Estimates, from a fitted model

Columns: ML-estimated band gap E_g [electron-volts]; ML-estimated formation enthalpy [eV/atom]
Sr2IrSe4 is 0.66 -1.3
Li1.94In0.306As1.224Ag0.53 is 0.89 -0.58
CsGaI4 is 3.04 -1.0
CaGaInTe4 is 1.11 -0.80
monoclinic KCa2Ta3O10 (P2_1/m) is 3.94 -3.1
Cu0.0425Sn0.0075As1.9Te2.9 is 0.67 -0.05
TiO0.63Se1.37 is 0.32 -1.8
Rb6BiTe4Cl is 1.61 -1.2
Cs2PtO2 is 1.74 -1.2
CsTl2AgS4 is 1.57 -0.48
Sr5In2Bi6 is 0.07 -0.77
Li2CdZrS3.92Se0.08 is 2.63 -1.4
Ba3Ca0.06Ta2Sr0.94O9 is 4.33 -3.3
Cu0.75Be0.25BiSeO is 0.83 -0.8
LiErS2 is 3.59 -2.1
ZnAlO4 is 5.16 -2.0